Values estimated by a neural network for real and hypothetical materials (not simulated directly)

formula	method	remark	material density [g/cc]
melt-quenched amorphous Ge–Te–S (55 at.% Ge, 25 at.% Te and 20 at.% S)	ML-r2SCAN+rVV10	a learned potential made the glass	4.8
amorphous Hf64Mg23Mo13	ML-DFT (r2SCAN)	a learned potential made the glass	10.8
melt-quenched amorphous AlSiO$_x$ (Al:Si = 55:45)	ML-r2SCAN+rVV10	a learned potential made the glass	2.7
amorphous Sb57Ge20Se23	ML-r2SCAN+rVV10	a learned potential made the glass	5.7